(001)-oriented Rb3Ti2Zn2Pd3 surface [Cm, monoclinic] by ML-DFT (LDA) → specific surface energy 0.12 J m⁻²
CsLiSe [P4/nmm, tetragonal], Se vacancy by ML-r2SCAN+rVV10 with HSE06 band edges (remark: further charges may be stable) → (0/−) charge transition level above the VBM 3.42 eV
Ti4Ir3Cu [Fmmm], (102) surface by ML-DFT (r2SCAN) → WF 4.08 eV
CaMg2As2 [P-3m1, trigonal], Na on the Ca site, in the growth that favours it most by ML-r2SCAN with HSE06 band edges (remark: further charges may be stable) → formation energy (E_F = E_g/2) -0.22 eV
Zr impurity in Pt at T = 600 K by ML-DFT (r2SCAN) → free energy of grain boundary segregation -0.18 eV
Al0.1875Ga0.8125As/Ge on GaAs(001) by ML-HSE06 + spin-orbit coupling (remark: this method failed a lab check) → valence-band offset (first layer minus the second layer) -0.69 eV
glassy Si0.57Sr0.23Ta0.14Ti0.06O1.162N0.452 by an ML model of a learned potential → density (d) 3.96 g/cc
glassy Zr0.97Si0.03O1.021N0.653 by ML-DFT (r2SCAN) (remark: a learned potential made the glass) → DC dielectric constant 28.2